At the ML-r2SCAN meta-GGA level, Cu2NiPd (P4/nmm) shows a plasma frequency of 5.60 eV.
At the ML-r2SCAN meta-GGA level, Y2Pt4GaSn3 (P-4m2) shows a plasma frequency of 4.65 eV.
At the ML-r2SCAN meta-GGA level, La2MgSn2 (P4/mbm) shows a plasma frequency of 2.17 eV.
According to ML-r2SCAN+rVV10, Ba3La5RuSe7 (Imm2) has a plasma frequency of 1.55 eV.